# Estimates from a network trained on simulations for materials that may not exist (not calculations)

With ML-r2SCAN+rVV10 with HSE06 band edges, we obtain for a zinc metatitanate (0001)/Ba2ZrO4(001) junction, coincidence cell 2 a barrier height for holes going from ZnTiO3 to Ba2ZrO4 of -1.1 eV.
Calculations on ScAu on a cadmium telluride (001) substrate with ML-DFT-r2SCAN yield an interface energy of 0.0 J/m².
With ML-DFT-r2SCAN, we obtain for Al12V4As2O33 (P321, no. 150) a predicted VBM–CBM gap of 3.2 eV.
Calculations on amorphous cobalt-hafnium-boron (60 at.% Co, 29 at.% Hf and 11 at.% B) with ML-DFT-r2SCAN (remark: a learned potential made the glass; the modulus is about 15% above a fully relaxed glass's) yield a modulus of elasticity of 141 GPa.
Calculations on Ba2Sn3O8 (C2/m, no. 12) with ML-HSE06 with spin-orbit coupling where it matters, over all directions yield an electron effective mass of 0.4 m_0.
Calculations on a POH3(001) slab (P-42_1m, no. 113) with ML-r2SCAN+rVV10 yield an E_vac − E_VBM of 6.4 eV.
Calculations on the calcium stannate–sodium antimonate heterointerface, strained to LaGaO3 (001) with an ML model of a dielectric-dependent hybrid with spin–orbit coupling (remark: this method failed a lab check) yield a barrier height for holes going from CaSnO3 to NaSbO3 of 0.1 eV.
With ML-r2SCAN+rVV10 with HSE06 band edges, we obtain for the CuAu(101)/tin dioxide (110) interface a Schottky barrier to the conduction band of -0.1 eV.
With ML-DFT-HSE06, we obtain for C14H16O2Pd (C222_1, no. 20) a predicted VBM–CBM gap of 3.8 eV.
With ML-DFT-r2SCAN, we obtain for a ScFe2(131) slab (Cmcm, no. 63) a specific surface energy of 2.0 J/m².
Calculations on chromium aluminum carbide (0001) grown on aluminum arsenide (110) with ML-r2SCAN+rVV10 (remark: this method failed a lab check) yield a W_sep of 2.9 J/m².
Calculations on the (10-10) surface of MnS2O6 (P321) with ML-DFT-r2SCAN yield an adsorption energy E_ads of H at the r2SCAN level of 0.6 eV.
Calculations on 1L MoSSe (S side down)/lead(100) with ML-r2SCAN+rVV10 yield an unrelaxed work of adhesion of 0.4 J/m².
Calculations on Ni(001) on Mo2C(111) (ζ-Fe2N structure) with ML-r2SCAN+rVV10 (remark: this method failed a lab check) yield a W_sep of 4.1 J/m².
Calculations on BaGeSi (P2_13, no. 198) with ML-DFT-r2SCAN yield an electron effective mass of 0.7 m_0.
Calculations on Zn3SeS2 (Cc, no. 9) with ML-DFT-r2SCAN yield a mh* of 0.8 m_0.
With ML-DFT-r2SCAN, we obtain for Rb2HfSn2F12 (P-1, no. 2) (temperature: 300) an isotropic average of the lattice thermal conductivity tensor at 300 K without isotopic disorder (phonon Boltzmann equation, r2SCAN meta-GGA) of 0.6 W/(m·K).
Calculations on KLaGe(CN2)4 (I-4) with ML-DFT-r2SCAN yield an electron effective mass of 2.3 m_0.
With ML-DFT-r2SCAN, we obtain for ordered RuAs0.5P1.5 (Pm, no. 6) a mh* of 0.5 m_0.
With ML-DFT-HSE06, we obtain for CsSr(CO3)F (P-6m2, no. 187) an optical permittivity ε_opt of 2.4.
Calculations on monolayer ZrS3 on ZrSiSe with ML-r2SCAN+rVV10 yield an unrelaxed work of adhesion of 0.3 J/m².
Calculations on Hf2Zr4CoRu2 (Cmmm, no. 65) with ML-DFT-r2SCAN yield an enthalpy of formation of -0.4 eV per atom.
Calculations on amorphous Ga27.1Sn6.6In5O61.3 with ML-r2SCAN+rVV10 (remark: a learned potential made the glass) yield a modulus of elasticity of 123 GPa.
Calculations on amorphous Al24.7Hf7.1Ti5.6O62.5 with ML-DFT-r2SCAN (remark: a learned potential made the glass) yield a static dielectric constant of 13.
With ML-r2SCAN with HSE06 band edges, we obtain for Sb on Te's site in La2O2Te (I4/mmm) (remark: further charges may be stable) an E(+/0) - E_VBM of 0.5 eV.
Calculations on the (001) facet of Ge2(BO3)(OH) (Pna2_1, no. 33) with ML-r2SCAN+rVV10 yield a specific surface energy of 0.3 J/m².
Calculations on C8H13I2PbIn (P2_1, no. 4) with ML-r2SCAN+rVV10 yield an electron effective mass of 1.3 m_0.
With ML-r2SCAN with HSE06's shift, we obtain for amorphous Hf77Cu13Sr10 oxynitride with 6% N (remark: a learned potential made the glass; this method failed a lab check) a predicted optical band gap Eg from the Tauc plot of 4.1 eV.
With ML-HSE06 with spin–orbit coupling, we obtain for the InGaAs (In content 31.25%)–aluminum arsenide heterointerface, strained to InP (001) (remark: this method failed a lab check) a barrier height for holes going from In0.3125Ga0.6875As to AlAs of 0.5 eV.
With ML-r2SCAN+rVV10, we obtain for K2SnAs2 (Ibam, no. 72) a predicted VBM–CBM gap of 1.2 eV.
With ML-r2SCAN+rVV10 with HSE06 band edges, we obtain for 1L bismuth selenide/lead(100) (remark: this method failed a lab check) a Schottky barrier to the conduction band of -0.8 eV.
With ML-DFT-r2SCAN, we obtain for amorphous iron-tantalum-tungsten (77 at.% Fe, 16 at.% Ta and 7 at.% W) (remark: a learned potential made the glass) a ρ of 10.8 g/cm³.